Estimated by a model fitted to DFT

Compound & Symmetry & Case & Functional & Remark & Result \\
\hline
HfZrO4 & Pc & Cu at a Hf site next to interstitial Li, an ordered alloy & ML-predicted HSE06 & shallow levels aren't counted & E(-1/-2) − E_VBM 2.58 eV \\
monoclinic HfO2 & P21/c & first-neighbour pair formed by one Ag atom in place of a host Hf atom and substitutional As on the O site & ML-HSE06 & shallow levels aren't counted & -2/-3 ionization level above the VBM 3.33 eV \\